Properties predicted by machine learning for known or invented materials

[ML-r2SCAN with HSE06 band edges] PtIn2 on c-BN(110) (remark: this method failed a lab check): Schottky barrier height for electrons = 2.2 eV
[ML-r²SCAN] Ca₁₉In₈P₇ (space group Fm3̄m), neutral Vac_Ca, Ca-rich growth conditions: ΔEf = 1.4 eV
[ML-r2SCAN with HSE06 band edges] MgGa₂SiN₄ (space group I4̄2m), Bi_Si (remark: further charges may be stable): donor level (+1/0) above Ev = 2.9 eV
[ML-r2SCAN+rVV10] Mg3Al2P3C3N13 (space group C2), (001) surface: valence band maximum below the vacuum level = 5.9 eV
[ML-r²SCAN] crystalline Y/a-ZrO₂ interface, interfacial oxygen 2 nm⁻² (remark: a learned potential made the glass): work of separation with slabs frozen at the interface geometry = 5.1 J/m²
[ML-r2SCAN+rVV10 with HSE06 band edges] Al(111) on YF3(111) (β-YF3 structure): Schottky barrier height for electrons = 3.2 eV
[ML-r2SCAN+rVV10] U₉Mn₃Ga₄Co₂ (201) surface (space group Pnma): work function Φ = 3.6 eV
[ML-r2SCAN+rVV10] 1L BiOI on an Os(101̄0) electrode: unrelaxed interfacial cleavage energy = 0.8 J/m²